A fitted model's guesses (not calculations):

Calculations on Ca2In on Si(110), with segregated Ge with ML-r2SCAN meta-GGA yield an areal energy density of the interface of 0.10 J m⁻². Calculations on TiAl in contact with Si(111), with As segregated at the interface with ML-r2SCAN meta-GGA yield an areal energy density of the interface of 0.32 J m⁻². Calculations on NbN in contact with Cd2SeTe(110) with ML-r2SCAN meta-GGA yield an areal energy density of the interface of 0.48 J m⁻². With ML-r2SCAN meta-GGA, we obtain for La3S4 in contact with AlGaAs2(001) an areal energy density of the interface of 0.54 J m⁻². Calculations on Ho in contact with AlSb(110) with ML-r2SCAN meta-GGA yield an areal energy density of the interface of -1.69 J m⁻². With ML-r2SCAN meta-GGA, we obtain for TaSn2 in contact with GaN(0001) an areal energy density of the interface of 1.31 J m⁻². Calculations on Cr3Ga in contact with Si(111), with Ga segregated at the interface with ML-r2SCAN meta-GGA yield an areal energy density of the interface of 0.92 J m⁻². Calculations on Pd5In3 in contact with GaN(10-10) with ML-r2SCAN meta-GGA yield an areal energy density of the interface of 1.63 J m⁻². Calculations on Bi in contact with BAs(110) with ML-r2SCAN meta-GGA yield an areal energy density of the interface of 1.11 J m⁻². Calculations on Cd in contact with Ga2AsP(001) with ML-r2SCAN meta-GGA yield an areal energy density of the interface of 0.64 J m⁻². Calculations on ScP in contact with N-terminated diamond(001) with ML-r2SCAN meta-GGA yield an areal energy density of the interface of 2.36 J m⁻². With ML-r2SCAN meta-GGA, we obtain for PtGe2 in contact with Ge(111) an areal energy density of the interface of 0.69 J m⁻². Calculations on ScNiGa2 in contact with Si(110), with Hf segregated at the interface with ML-r2SCAN meta-GGA yield an areal energy density of the interface of 0.31 J m⁻². Calculations on ScGa2 on AlGaSb2(110) with ML-r2SCAN meta-GGA yield an areal energy density of the interface of 0.66 J m⁻². With ML-r2SCAN meta-GGA, we obtain for CaSi in contact with ZnO(0001) an areal energy density of the interface of -3.49 J m⁻². Calculations on Er3Si5 on ZnO(10-10) with ML-r2SCAN meta-GGA yield an areal energy density of the interface of -3.59 J m⁻². With ML-r2SCAN meta-GGA, we obtain for Ni2Si in contact with Cd2SeTe(110) an areal energy density of the interface of 1.47 J m⁻². Calculations on TiCr2 in contact with GaAs(110) with ML-r2SCAN meta-GGA yield an areal energy density of the interface of 0.47 J m⁻². With ML-r2SCAN meta-GGA, we obtain for TiAl3 in contact with ZnO(0001) an areal energy density of the interface of -3.60 J m⁻². Calculations on V3Si in contact with β-Ga2O3(001) with ML-r2SCAN meta-GGA yield an areal energy density of the interface of 0.16 J m⁻². With ML-r2SCAN meta-GGA, we obtain for CrPt3 on Si(111) an areal energy density of the interface of -1.79 J m⁻². Calculations on MgEr in contact with ZnS(001) with ML-r2SCAN meta-GGA yield an areal energy density of the interface of -2.40 J m⁻². With ML-r2SCAN meta-GGA, we obtain for V4As3 in contact with F-terminated diamond(001) an areal energy density of the interface of -2.50 J m⁻². With ML-r2SCAN meta-GGA, we obtain for YNi on GaP(001) an areal energy density of the interface of -1.53 J m⁻².